Within ML-r²SCAN+rVV10, CsUH2Cl8 (space group P-1) is found to have a Tr(κ_L)/3 of the isotopically pure material at 300 K (BTE, r2SCAN functional) of 0.5 W/m·K.
Within ML-r²SCAN+rVV10 with HSE06 band edges, the CuBr(110) (F-43m)/SrSb2O6(11-20) (P-31m) interface is found to have a valence band step from SrSb2O6 to CuBr of 3.1 eV.